Estimates, from a fitted model

For each compound: ML-estimated fundamental band gap [eV]; ML-estimated low-frequency dielectric constant; ML-estimated bulk modulus [GPa]
MnBiSCl2: 1.86 19.0 38.0
rubidium indium selenide RbIn7Se11: 1.77 12.0 27.2
H2CrGeS4 (I-4): 1.84 9.4 28.3
gallium copper selenide Ga1.95Cu0.15Se2.85: 1.96 10.7 43.6
Mo0.77Sb0.23Te2: 0.47 24.9 39.3
DyAs0.2V1.8BiO8: 2.69 22.5 114
calcium scandium indium selenide CaScInSe4 (P4/nbm): 1.84 15.5 46.0
EuTl2SiS4: 1.98 17.7 30.4
Cd12Ti17(N4O29)2: 3.18 22.4 109
AgAlCr3.2Co0.8S8: 1.13 11.9 92
CaMg2GaN3: 2.89 14.9 110
thulium gadolinium selenide TmGdSe3: 1.50 19.0 67
cerium europium oxide Ce0.8Eu0.2O1.925: 2.99 23.3 187
VCN3: 1.83 12.4 66
SiSn3P2.65: 0.85 23.8 47.7
BaAl0.8B3.2O7: 5.15 7.2 70